Estimates for ideal, clean interfaces

Q: What does ML-r2SCAN+rVV10 give for Cu₂GeSe₃(010) (Cc)/YCrO₃(001) (Pnma)?
A: The work of separation per unit area is 1.25 J m⁻².

Q: What does ML-r2SCAN+rVV10 give for Pt(100) (Fm3̄m)/KMgH₃(110) (Pm3̄m) (remark: this method failed a lab check: work of separation)?
A: The work of separation per unit area is 2.48 J m⁻².

Task: estimate the ML-r2SCAN+rVV10 result for NdTe(100) (Fm3̄m)/LiCl(100) (Fm3̄m) (remark: this method failed a lab check: work of separation).
Answer: work of separation per unit area 0.3 J m⁻²

Q: What does ML-r2SCAN+rVV10 give for Cmcm Nb2B3(111) on Pnma NiSi(001)?
A: The work of separation per unit area is 3.31 J m⁻².

Task: estimate the ML-r2SCAN+rVV10 result for HfH₂(112) (I4/mmm)/Nb₅Si₃(100) (I4/mcm).
Answer: work of separation per unit area 3.06 J m⁻²

Q: What does ML-r2SCAN+rVV10 give for PtTe(0001) (R3̄m)/MnIr(101) (P4/mmm)?
A: The work of separation per unit area is 1.71 J m⁻².

Q: What does ML-r2SCAN+rVV10 give for FeSn(202̄1) (P6/mmm)/HoTl(100) (Pm3̄m)?
A: The work of separation per unit area is 2.61 J m⁻².

Q: What does ML-r2SCAN+rVV10 give for P42/m PdS(101) on F-43m CdTe(110)?
A: The work of separation per unit area is 1.07 J m⁻².

Task: estimate the ML-r2SCAN+rVV10 result for Ta₂C(0001) (P3̄m1)/IrSb₃(110) (Im3̄) (remark: this method failed a lab check: work of separation).
Answer: work of separation per unit area 3.14 J m⁻²

Q: What does ML-r2SCAN+rVV10 give for Fm-3m Pb(111) on P-3m1 NiTe2(0001)?
A: The work of separation per unit area is 0.76 J m⁻².

Q: What does ML-r2SCAN+rVV10 give for NbB(010) (Cmcm)/InTaO₄(010) (P2/c) (remark: this method failed a lab check: work of separation)?
A: The work of separation per unit area is 3.2 J m⁻².

Task: estimate the ML-r2SCAN+rVV10 result for VP(101̄0) (P6₃/mmc)/ZnCl₂(010) (Pna2₁) (remark: this method failed a lab check: work of separation).
Answer: work of separation per unit area 0.89 J m⁻²

Task: estimate the ML-r2SCAN+rVV10 result for Pd₃S(110) (Cmcm)/WB(001) (I4₁/amd).
Answer: work of separation per unit area 3.03 J m⁻²

Task: estimate the ML-r2SCAN+rVV10 result for ZrB₂(101̄1) (P6/mmm)/PdSi(011) (Pnma).
Answer: work of separation per unit area 2.73 J m⁻²

Task: estimate the ML-r2SCAN+rVV10 result for B₆O(0001) (R3̄m)/TiS₃(101̄) (P2₁/m).
Answer: work of separation per unit area 2.34 J m⁻²

Task: estimate the ML-r2SCAN+rVV10 result for MoS₂(0001) (R3m)/MgPSe₃(0001) (R3̄).
Answer: work of separation per unit area 0.27 J m⁻²

Q: What does ML-r2SCAN+rVV10 give for In(101) on Ti-ended PbTiO3(100) (tetragonal perovskite structure) (remark: this method failed a lab check: a work of adhesion's change between two substrates)?
A: The interface separation energy is 0.65 J m⁻².

Task: estimate the ML-r2SCAN+rVV10 result for W(111) (Im3̄m)/ZnS(100) (F4̄3m) (remark: this method failed a lab check: work of separation).
Answer: work of separation per unit area 2.25 J m⁻²

Task: estimate the ML-r2SCAN+rVV10 result for Ta₂Se(001) (P4/nmm)/ZrRh₃(111) (Pm3̄m).
Answer: work of separation per unit area 1.68 J m⁻²

Q: What does ML-r2SCAN+rVV10 give for Cmcm Hf3AlN(001) on I-42d AgGaTe2(103) (remark: this method failed a lab check: work of separation)?
A: The work of separation per unit area is 2.11 J m⁻².

Q: What does ML-r2SCAN+rVV10 give for LuNiSb(110) (F4̄3m)/Cu₃TaTe₄(110) (P4̄3m)?
A: The work of separation per unit area is 1.17 J m⁻².

Task: estimate the ML-r2SCAN+rVV10 result for P63mc CdSe(10-10) on I222 Ag2BaSnS4(001).
Answer: work of separation per unit area 0.47 J m⁻²

Q: What does ML-r2SCAN+rVV10 give for Fm-3m Ir(111) on Cmcm NbB(001)?
A: The work of separation per unit area is 5.13 J m⁻².

Task: estimate the ML-r2SCAN+rVV10 result for GeSb₂Te₄(0001) (R3̄m)/MgI₂(0001) (P3̄m1).
Answer: work of separation per unit area 0.23 J m⁻²

Q: What does ML-r2SCAN+rVV10 give for Sm(0001) (P6₃/mmc)/Sr₂Ge(001) (Pnma) (remark: this method failed a lab check: work of separation)?
A: The work of separation per unit area is 1.28 J m⁻².

Q: What does ML-r2SCAN+rVV10 give for Mo₃Ga(110) (Pm3̄n)/AlF₃(011̄2) (R3̄c) (remark: this method failed a lab check: work of separation)?
A: The work of separation per unit area is 0.77 J m⁻².

Task: estimate the ML-r2SCAN+rVV10 result for P-6m2 NbN(10-10) on Pnna BiTaO4(010) (remark: this method failed a lab check: work of separation).
Answer: work of separation per unit area 0.41 J m⁻²

Q: What does ML-r2SCAN+rVV10 give for RbLuSe₂(101̄4) (R3̄m)/BiNbO₄(010) (Pnna)?
A: The work of separation per unit area is 0.5 J m⁻².

Task: estimate the ML-r2SCAN+rVV10 result for BiSe₂(101̄) (C2/m)/Ba₂PbO₄(110) (I4/mmm).
Answer: work of separation per unit area 0.82 J m⁻²

Q: What does ML-r2SCAN+rVV10 give for BaAg₂(011) (Imma)/SrIn₂O₄(100) (Pnma) (remark: this method failed a lab check: work of separation)?
A: The work of separation per unit area is 2.12 J m⁻².

Task: estimate the ML-r2SCAN+rVV10 result for RuO₂(100) (P4₂/mnm)/Sc₂Se₃(001) (Fddd) (remark: this method failed a lab check: work of separation).
Answer: work of separation per unit area 0.94 J m⁻²

Q: What does ML-r2SCAN+rVV10 give for P21/c Co2Al9(001) on Pm-3m SrTiO3(100) (remark: this method failed a lab check: work of separation)?
A: The work of separation per unit area is 2.24 J m⁻².